Surrogate-model predictions

Q: What does surrogate r2SCAN give for Ni migration by the vacancy mechanism in ZnS in F-43m (zinc-blende, on Zn's site, paired with a vacancy of Zn, charge -1)?
A: The migration barrier is 1.3 eV.

Q: What does ML-predicted HSE06 give for the Cr<sub>i</sub>–V<sub>Hf</sub> pair in baddeleyite-type hafnia?
A: The binding energy of the complex (energy cost of separating the pair) for (V<sub>Hf</sub>-Cr<sub>i</sub>)<sup>×</sup> formed from V<sub>Hf</sub>′′ + Cr<sub>i</sub><sup>••</sup> is 5.47 eV.

Task: estimate the ML-HSE06 result for Sr on Zn's site next to interstitial H in InGaZnO4 in P2/m (an ordered alloy).
Answer: binding energy of the complex (energy cost of separating the pair) for (Sr<sub>Zn</sub>-H<sub>i</sub>)<sup>•</sup> formed from Sr<sub>Zn</sub><sup>×</sup> + H<sub>i</sub><sup>•</sup> 0.22 eV

Q: What does ML-estimated HSE06 give for the Si<sub>Ga</sub>–Mo<sub>Ga</sub> pair in beta-gallium(III) oxide (remark: shallow levels aren't counted)?
A: The trap level E<sub>t</sub> − E<sub>v</sub> (4+/3+) is 1.1 eV.

Q: What does ML-predicted HSE06 give for the Ta<sub>Ge</sub>–Cl<sub>O</sub> pair in argutite (germania)?
A: The binding energy of the complex (energy cost of separating the pair) for Fermi level at the valence band maximum is -0.55 eV.

Task: estimate the ML-estimated HSE06 result for the Ti<sub>Sn</sub>–Si<sub>Sn</sub> pair in α-stannous oxide in P4/nmm, No. 129.
Answer: binding energy of the complex (energy cost of separating the pair) for neutral defects 0 eV

Q: What does ML-predicted HSE06 give for Nb on Cu's site next to W on Cu's site in Cu2O in Pn-3m (remark: shallow levels aren't counted)?
A: The trap level E<sub>t</sub> − E<sub>v</sub> (2+/+) is 0.8 eV.

Task: estimate the surrogate HSE06 result for the Cd<sub>Al</sub>–Ca<sub>Al</sub> pair in theta-aluminum oxide in C2/m, No. 12 (remark: shallow levels aren't counted).
Answer: trap depth E<sub>c</sub> − E<sub>t</sub> (0/-) 5.57 eV

Q: What does ML-estimated r2SCAN give for interstitial vanadium diffusion in ordered zinc-blende SiGe in F-43m, No. 216 (q=+2)?
A: The migration barrier is 1.5 eV.

Task: estimate the estimated HSE06 result for the Hf<sub>Si</sub>–Bi<sub>C</sub> pair in 4H-silicon carbide (remark: shallow levels aren't counted).
Answer: trap level E<sub>t</sub> − E<sub>v</sub> (+/-) 2.55 eV

Task: estimate the estimated HSE06 result for the V<sub>Ga</sub>–Hf<sub>Ga</sub> pair in GaAs (gallium(III) arsenide) (remark: shallow levels aren't counted).
Answer: trap level E<sub>t</sub> − E<sub>v</sub> (-/2-) 0.45 eV

Task: estimate the ML-predicted HSE06 result for the V<sub>Zr</sub>–C<sub>O</sub> pair in monoclinic zirconium dioxide.
Answer: binding energy of the complex (energy cost of separating the pair) for (C<sub>O</sub>-V<sub>Zr</sub>)<sup>••</sup> formed from C<sub>O</sub><sup>••••••</sup> + V<sub>Zr</sub>′′′′ 6.16 eV

Q: What does ML-predicted HSE06 give for interstitial C next to interstitial K in diamond cubic Si in Fd-3m (remark: shallow levels aren't counted)?
A: The trap level E<sub>t</sub> − E<sub>v</sub> (+/0) is 0.65 eV.

Task: estimate the surrogate HSE06 result for the Sr<sub>Zn</sub>–Li<sub>Zn</sub> pair in ZnO (zinc(II) oxide).
Answer: binding energy of the complex (energy cost of separating the pair) for (Li<sub>Zn</sub>-Sr<sub>Zn</sub>)<sup>×</sup> formed from Li<sub>Zn</sub><sup>×</sup> + Sr<sub>Zn</sub><sup>×</sup> 0.33 eV

Task: estimate the surrogate HSE06 result for the Se<sub>O</sub>–F<sub>O</sub> pair in HfZrO<sub>4</sub> (HZO) in Pc, No. 7 (ordered alloy phase) (remark: shallow levels aren't counted).
Answer: trap level E<sub>t</sub> − E<sub>v</sub> (-/3-) 5.44 eV

Q: What does surrogate HSE06 give for Zn on Ge's site next to interstitial O in diamond-cubic Ge in Fd-3m?
A: The binding energy of the complex (energy cost of separating the pair) for (Zn<sub>Ge</sub>-O<sub>i</sub>)′′ formed from Zn<sub>Ge</sub>′′ + O<sub>i</sub><sup>×</sup> is 0.03 eV.

Q: What does estimated HSE06 give for vacancy-assisted diffusion of substitutional sulfur on oxygen sites in zircon-type ZrSiO<sub>4</sub> in I4<sub>1</sub>/amd, No. 141 (q=+2)?
A: The migration barrier is 2.37 eV.

Task: estimate the ML-HSE06 result for the In<sub>Mg</sub>–Cu<sub>Mg</sub> pair in MgO (magnesia).
Answer: binding energy of the complex (energy cost of separating the pair) for neutral defects 2.95 eV

Q: What does ML-predicted r2SCAN give for Ni<sub>i</sub> diffusion in zinc-blende boron arsenide in F-43m, No. 216 (q=+1)?
A: The migration barrier is 1.23 eV.

Task: estimate the ML-estimated HSE06 result for C on La's site next to interstitial Cl in hexagonal La2O3 in P-3m1 (remark: shallow levels aren't counted).
Answer: trap level E<sub>t</sub> − E<sub>v</sub> (0/2-) 4.1 eV

Q: What does estimated HSE06 give for the N<sub>i</sub>–As<sub>Ga</sub> pair in GaN (gallium(III) nitride) (remark: shallow levels aren't counted)?
A: The trap level E<sub>t</sub> − E<sub>v</sub> (2+/+) is 0.85 eV.

Task: estimate the ML-HSE06 result for the Zr<sub>Sr</sub>–Ge<sub>Sr</sub> pair in tetragonal STO in I4/mcm, No. 140 (remark: shallow levels aren't counted).
Answer: trap level E<sub>t</sub> − E<sub>v</sub> (2+/0) 3.24 eV

Q: What does surrogate HSE06 give for the Mg<sub>In</sub>–Ca<sub>In</sub> pair in CuAu-I ordered InGaAs<sub>2</sub> (ordered alloy phase)?
A: The binding energy of the complex (energy cost of separating the pair) for neutral defects is -0.08 eV.

Q: What does estimated HSE06 give for the Si<sub>i</sub>–C<sub>i</sub> pair in alpha-quartz silicon dioxide?
A: The binding energy of the complex (energy cost of separating the pair) for (C<sub>i</sub>-Si<sub>i</sub>)<sup>•••</sup> formed from C<sub>i</sub><sup>•</sup> + Si<sub>i</sub><sup>••</sup> is -1.11 eV.

Q: What does estimated HSE06 give for Br<sub>i</sub> diffusion in ZnSe (zinc(II) selenide) (q=-1)?
A: The migration barrier is 0.78 eV.

Task: estimate the ML-predicted HSE06 result for the V<sub>Al</sub>–Sn<sub>Al</sub> pair in AlN (aluminum nitride).
Answer: binding energy of the complex (energy cost of separating the pair) for (Sn<sub>Al</sub>-V<sub>Al</sub>)<sup>×</sup> formed from Sn<sub>Al</sub><sup>•</sup> + V<sub>Al</sub>′ 1.05 eV

Task: estimate the ML-estimated HSE06 result for a defect pair of a vanadium interstitial and a carbon self-interstitial in diamond (carbon) (remark: shallow levels aren't counted).
Answer: acceptor ionization energy (0/-) 4.28 eV

Task: estimate the ML-HSE06 result for F on P's site next to Mo on Ga's site in zinc-blende GaP in F-43m (remark: shallow levels aren't counted).
Answer: trap level E<sub>t</sub> − E<sub>v</sub> (3+/2+) 0.26 eV

Task: estimate the surrogate HSE06 result for the Y<sub>Si</sub>–Fe<sub>Si</sub> pair in beta-silicon nitride (remark: shallow levels aren't counted).
Answer: trap depth E<sub>c</sub> − E<sub>t</sub> (-/2-) 3.75 eV

Task: estimate the estimated HSE06 result for Cl on S's site next to Ga on S's site in 2H-MoS2 in P63/mmc (remark: shallow levels aren't counted).
Answer: acceptor ionization energy (0/-) 1.29 eV

Task: estimate the surrogate HSE06 result for Nb on W's site next to Sc on W's site in 2H-WSe2 in P63/mmc.
Answer: binding energy of the complex (energy cost of separating the pair) for (Nb<sub>W</sub>-Sc<sub>W</sub>)′′ formed from Nb<sub>W</sub>′ + Sc<sub>W</sub>′ -0.52 eV

Q: What does ML-r2SCAN give for Ge<sub>i</sub> diffusion in InP (indium(III) phosphide) (q=0)?
A: The migration barrier is 0.82 eV.